# Learned estimates of DFT results for materials that may not exist (not calculations)

Task: estimate the ML-r2SCAN+rVV10 result for a film of Ni(111) on Y₂SiO₅(−111) (remark: this method failed a lab check).
Answer: reversible work per unit area to separate the interface into two free surfaces 1.27 J/m^2

Q: What does ML-r2SCAN+rVV10 give for Pb(111) on Ta3N5(110) (pseudobrookite structure) (remark: this method failed a lab check)?
A: The reversible work per unit area to separate the interface into two free surfaces is 0.66 J/m^2.

Q: What does ML-r2SCAN+rVV10 give for a film of Pd(111) on Mo₂N(100) (remark: this method failed a lab check)?
A: The reversible work per unit area to separate the interface into two free surfaces is 3.75 J/m^2.

Q: What does ML-r2SCAN+rVV10 give for a film of Os(0001) on anatase-structured TiO₂(101) (remark: this method failed a lab check)?
A: The reversible work per unit area to separate the interface into two free surfaces is 1.16 J/m^2.

Task: estimate the ML-r2SCAN+rVV10 result for a film of Ag(111) on rutile-structured SiO₂(110) (remark: this method failed a lab check).
Answer: reversible work per unit area to separate the interface into two free surfaces 0.66 J/m^2

Q: What does ML-r2SCAN+rVV10 give for a film of Al(001) on YF₃(010) (remark: this method failed a lab check)?
A: The reversible work per unit area to separate the interface into two free surfaces is 0.23 J/m^2.

Task: estimate the ML-r2SCAN+rVV10 result for a film of Ca(111) on Ta₂B(101) (remark: this method failed a lab check).
Answer: reversible work per unit area to separate the interface into two free surfaces 2.28 J/m^2

Task: estimate the ML-r2SCAN+rVV10 result for a film of Ir(111) on TiC(001) (remark: this method failed a lab check).
Answer: reversible work per unit area to separate the interface into two free surfaces 3.60 J/m^2